{"formula": "CaLa10YIn12", "sg": "P3", "xc": "ML-r²SCAN", "shear wave velocity [km s⁻¹]": 1.76}
{"formula": "sodium barium protactinium oxide NaBaPaO4", "sg": "I4mm, tetragonal", "xc": "ML-r2SCAN shifted to the HSE06 gap+SOC", "direct absorption onset at α = 1 μm⁻¹ [eV]": 5.26}
{"formula": "sodium hafnium chromium oxide Na2Hf6Cr3O9", "sg": "C2/m, monoclinic", "xc": "ML-r2SCAN+U", "mass density [g/cm^3]": 9.2}
{"formula": "cubic BaZrO3 (100) deposited on trigonal SiO2 (01-11)", "xc": "ML-r2SCAN+rVV10", "minimum atom–atom distance between film and substrate [Å]": 1.63}
{"formula": "P21H16S", "sg": "P-1", "xc": "ML-r2SCAN+rVV10", "mass density [g/cm^3]": 1.67}
{"formula": "Y2Mn2C3", "sg": "C2/m", "xc": "ML-r²SCAN", "mean-field transition temperature TMF [K]": 799}
{"formula": "tin(IV) selenite (Sn(SeO3)2)", "sg": "R-3c, rhombohedral", "xc": "ML-r2SCAN+SOC", "conduction-band spin-splitting constant α [eV Å]": 0.0000}
{"formula": "Cs2O6TeTi", "sg": "R3, rhombohedral", "xc": "ML-HSE06", "mass density [g/cm^3]": 4.91}
{"formula": "intermetallic Ni7Zn2Ga3", "sg": "Fmmm, orthorhombic", "xc": "ML-r²SCAN", "universal anisotropy index (5G_V/GR + KV/KR − 6)": 2.17}
{"formula": "amorphous carbon-hydrogen (93 at.% C and 7 at.% H, 2.771 g/cm3)", "xc": "ML-r2SCAN+rVV10", "remark": "a learned potential made the glass", "average bond length [Å]": 1.489}
{"formula": "ruthenium zirconium antimonide Ru2ZrSb", "sg": "I4/mmm, tetragonal", "xc": "ML-PBEsol", "E [GPa]": 211}
{"formula": "SrLiF6", "sg": "P-1", "xc": "ML-r2SCAN and HSE06", "αe [Å³ per formula unit]": 8.4}
{"formula": "ZnBr2", "sg": "P-62m", "xc": "ML-r2SCAN and r2SCAN+rVV10", "refraction index": 1.85}
{"formula": "Ca7Y7Mn7Cu7Ge8", "sg": "P1", "xc": "ML-r²SCAN", "unscreened plasma energy of the conduction electrons [eV]": 1.38}
{"formula": "NO5V", "sg": "P4/n, tetragonal", "xc": "ML-r2SCAN+U+rVV10", "energy difference from the first conduction band to the next with the same spin [eV]": 0.02}
{"formula": "MnH2CPuO6", "sg": "C2/m, monoclinic", "case": "neutral plutonium vacancy, Pu-rich", "xc": "ML-r2SCAN+U", "defect formation energy without geometry optimisation [eV]": 13.3}